crystal, symmetry, method, predicted optical absorption onset relative to E_g [eV]
triclinic Tl₃TiF₇, P1, ML-r2SCAN+rVV10 shifted to the HSE06 gap, 0.112